Wherever a method is named below, the value is a machine-learned estimate of what it would give, not a calculation or measurement. Some random noise has been added.

In the estimated HSE06 description of a complex of an interstitial Na atom and O at a site normally held by S at nearest-neighbour separation in bulk 2H-WS2, the pair binding energy (energy of the isolated neutral defects minus that of the neutral pair) is 1.3 eV.
As for As substituting for O and the W-on-Ti substitution side by side in SrTiO3, the association energy (energy released on pairing, with all species neutral) with estimated HSE06 comes out at 1.2 eV.
The binding energy (cost of moving the two defects far apart, all species neutral) obtained with estimated HSE06 for a defect pair in zinc-blende CdTe with Fe at a site normally held by Cd next to F at a site normally held by Te is 0.6 eV.
Note on the O interstitial taken up by a vacancy left by a missing O atom in monoclinic HfO2: binding energy (drop in energy from two distant neutral defects to one neutral pair) with estimated HSE06 is 8.17 eV.
Based on estimated HSE06, the pairing energy (isolated neutral defects minus neutral pair, positive if bound) for the Br-on-S substitution directly beside the Pd adatom in monolayer MoS2 is estimated at 0.6 eV.
If you need the binding energy (separated minus paired, all defects neutral) for ZnS (F-43m) with an extra Fe atom between lattice sites sitting right next to one O atom in an interstitial position, estimated HSE06 gives 3.31 eV.
Estimated HSE06 | an empty Se lattice site with Mg substituting for W as its nearest neighbour in bulk 2H-WSe2 | pair binding energy (energy of the isolated neutral defects minus that of the neutral pair) | 0.99 eV
Within estimated HSE06, the neutral-pair binding energy (positive when the pair is more stable than its separate neutral parts) for an adsorbed Ta atom next to a single O adatom in monolayer WSe2 comes to 2.4 eV.
Estimated HSE06 predicts the binding energy (cost of moving the two defects far apart, all species neutral) for bulk 2H-MoS2 with a vacant S site sitting right next to Cl on the S sublattice to be 0.8 eV.
For the nearest-neighbour pair of H on the Sb sublattice and an extra Mo atom between lattice sites in GaSb (F-43m), the estimated HSE06 pairing energy (isolated neutral defects minus neutral pair, positive if bound) is 2.3 eV.
For the defect-defect binding energy of the N_O substitutional defect immediately neighbouring one Ba atom in place of a host Ce atom in fluorite CeO2 (remark: all defects neutral), estimated HSE06 yields 0.8 eV.
Question: For one C atom in an interstitial position and Te occupying one O site on neighbouring sites in Hf0.5Zr0.5O2 in hafnia's polar orthorhombic form, with Hf and Zr in alternate (001) planes, what is the neutral-pair binding energy in estimated HSE06? Answer: 0.9 eV.
For one Na atom in an interstitial position immediately neighbouring an extra Hf atom between lattice sites in quartz-type GeO2, the defect binding energy (pair and separate parts all uncharged, positive means bound) expected from estimated HSE06 is about 0.6 eV.
Note on the W_i defect in the first coordination shell of the Na interstitial in Sc2O3 (Ia-3): binding energy (separated minus paired, all defects neutral) with estimated HSE06 is about -0.29 eV.
